A fitted model's guesses (not calculations)

Calculations on CaSnP (space group P4/nmm) with ML-r2SCAN+rVV10 yield a predicted band gap of 0.00 eV.